Estimated by a model fitted to DFT

Formula, Space group, System, Method, Migration barrier [eV]
InP, F-43m, "Ba migration by the interstitial mechanism, zinc-blende, charge +2", ML-estimated r2SCAN, 1.24
Y2O3, Ia-3, "Cl migration by the vacancy mechanism, bixbyite, on O's site, paired with a vacancy of O, charge +3", surrogate r2SCAN, 1.71
4H-SiC, -, "Ba_i migration, q=+2", estimated r2SCAN, 2.24
cuprite Cu2O, -, "In_i migration, q=+1", estimated r2SCAN, 0.4
fluorite-type CoSi2, -, vacancy-assisted diffusion of substitutional indium on silicon sites, estimated r2SCAN, 2.25
wurtzite ZnO, -, "Co_i migration, q=+1", ML-predicted r2SCAN, 0.81
tetragonal ZrO2, -, "vacancy-assisted diffusion of substitutional tantalum on zirconium sites, q=-3", surrogate r2SCAN, 3.48
zinc-blende ZnTe, -, "As_i migration, q=+1", ML-HSE06, 0.57
zinc-blende AlAs, -, "vacancy-assisted diffusion of substitutional carbon on arsenic sites, q=+2", ML-HSE06, 2.39
GaSb, F-43m, "Nb migration by the vacancy mechanism, zinc-blende, on Ga's site, paired with a vacancy of Ga, charge -2", ML-predicted r2SCAN, 1.75
zinc-blende ZnSe, -, "Ti_i migration, q=+3", ML-estimated r2SCAN, 1.44
fluorite-type CaF2, -, "vacancy-assisted diffusion of substitutional bromine on fluorine sites, q=-1", ML-estimated HSE06, 2.93
rutile GeO2, -, "Co_i migration, q=+2", estimated HSE06, 0.66
diamond-cubic Si, -, "vacancy-assisted diffusion of substitutional nickel on silicon sites, q=-2", surrogate r2SCAN, 1.47
rock-salt MgO, -, "Sr_i migration, q=+2", ML-estimated r2SCAN, 2.24
θ-Al2O3, -, "vacancy-assisted diffusion of substitutional arsenic on oxygen sites, q=+1", ML-estimated HSE06, 2.78
tetragonal SnO, -, "Sb_i migration, q=+5", ML-predicted HSE06, 1.52